Learned estimates of DFT results for known or invented materials

a-Ga₂₃Se₆₄Sb₁₃
functional: ML-r²SCAN with HSE06's shift
remark: a learned potential made the glass; this method failed a lab check
estimated Tauc gap: 1.4 eV

amorphous Ta69Si23Ba8 oxide
functional: ML-r²SCAN with HSE06's shift
remark: a learned potential made the glass; this method failed a lab check
estimated Tauc gap: 4.8 eV